Surrogate-model predictions

We ran ML-predicted HSE06 on a nearest-neighbor pair of interstitial Ni and Ge replacing a Si atom in 4H-SiC (space group P63mc) and found that its binding energy for all-neutral constituents is 0.08 eV.